These calculated values have been blurred a little, so none is exact

{"compound": "α-Al2O3", "space_group": "R-3c", "system": "vacant oxygen site beside an oxygen vacancy", "method": "approximate HSE06", "+1/0 thermodynamic level below the CBM [eV]": 3.75}
{"compound": "monoclinic HfO2", "space_group": "P21/c", "system": "complex of W occupying one Hf site and one Ca atom in place of a host Hf atom at nearest-neighbour separation", "method": "approximate HSE06", "remark": "the host may rearrange around Ca_Hf–W_Hf(+3); the host may rearrange around Ca_Hf–W_Hf(+2)", "+3/+2 thermodynamic level below the CBM [eV]": 5.61}